hexagonal Ir<sub>3</sub>Co (10-10) in P6<sub>3</sub>/mmc, no. 194 | ML-r2SCAN | electron work function 5.21 eV
rhombohedral Hf<sub>6</sub>ON in R32, no. 155, neutral missing N atom, N-rich | ML-r2SCAN | formation enthalpy 4.01 eV
film of cubic ScPd<sub>3</sub> (100) on GaSe (0001) [P6<sub>3</sub>/mmc] | ML-r2SCAN+rVV10 (remark: this method failed a lab check) | separation work 0.90 J m-2
Ta<sub>2</sub>O<sub>5</sub>–TiO<sub>2</sub>–HfO<sub>2</sub> glass (40.8 mol% Ta<sub>2</sub>O<sub>5</sub>, 32.4 mol% TiO<sub>2</sub>, 26.8 mol% HfO<sub>2</sub>) | ML-r2SCAN+rVV10 (remark: a learned potential made the glass) | density 7.23 g/cm³
orthorhombic In<sub>2</sub>Sr<sub>2</sub>O<sub>5</sub> in Pbcm, no. 57 | ML-r2SCAN | E<sub>f</sub> -2.35 eV atom⁻¹
In0.625Ga0.375As/In0.625Al0.375As0.875P0.125 on In0.625Ga0.375As0.4375P0.5625(001) | ML-HSE06 with spin–orbit coupling (remark: this method failed a lab check) | VBO (In<sub>0.625</sub>Ga<sub>0.375</sub>As − In<sub>0.625</sub>Al<sub>0.375</sub>As<sub>0.875</sub>P<sub>0.125</sub>) 0.26 eV
tetragonal Bi<sub>2</sub>OS<sub>2</sub> in P4/nmm, no. 129, Bi vacancy hopping, ion charge: 3, path: the easiest | ML-r2SCAN+rVV10 on a learned potential's paths | diffusion energy barrier 0.80 eV
amorphous As46Ge21Te33 | ML-r2SCAN (remark: a learned potential made the glass) | static relative permittivity ε<sub>r</sub> 20.0